Estimates for ideal, clean interfaces

Task: estimate the surrogate r2SCAN+rVV10 result for Ta (110)/K-ended KMgF₃ (001) (remark: this method failed a lab check: a work of adhesion's change between two substrates).
Answer: work of separation 0.44 J/m²

Q: What does surrogate r2SCAN+rVV10 give for FeAl₆ (111) grown on Au (111)?
A: The work of separation is 2.67 J/m².

Task: estimate the surrogate r2SCAN+rVV10 result for Ni₂In₃ (0001) grown on HoTl (110).
Answer: work of separation 2.02 J/m²

Task: estimate the surrogate r2SCAN+rVV10 result for Gd₂BiO₂ (001) grown on SrHg (100).
Answer: work of separation 2.55 J/m²

Task: estimate the surrogate r2SCAN+rVV10 result for P6322 Ni3N(11-21) on P6/mmm YSi2(11-20).
Answer: work of separation 3.27 J/m²

Q: What does surrogate r2SCAN+rVV10 give for Sr (111)/N-ended Ti₃AlN (001) (remark: this method has passed no lab check, and failed one on pairs that react)?
A: The work of separation is 1.27 J/m².

Task: estimate the surrogate r2SCAN+rVV10 result for BaAg₂ (121) grown on LaP (100) (remark: this method failed a lab check: work of separation).
Answer: work of separation 1.04 J/m²

Q: What does surrogate r2SCAN+rVV10 give for BaZrO₃ (100) grown on SnO₂ (110)?
A: The work of separation is 1.55 J/m².

Q: What does surrogate r2SCAN+rVV10 give for Fm-3m HoS(100) on I4/mmm Bi2O2Te(101) (remark: this method failed a lab check: work of separation)?
A: The work of separation is 1.29 J/m².

Q: What does surrogate r2SCAN+rVV10 give for NbAs (101) grown on VB₂ (101̄1)?
A: The work of separation is 2.5 J/m².

Task: estimate the surrogate r2SCAN+rVV10 result for Cd(0001) on TiO2(110) (rutile structure) (remark: this method failed a lab check: a work of adhesion's change between two substrates).
Answer: work of separation 0.82 J/m²

Task: estimate the surrogate r2SCAN+rVV10 result for Cd (0001)/NiSi (111) (remark: this method has passed no lab check, and failed one on pairs that react).
Answer: work of separation 1.6 J/m²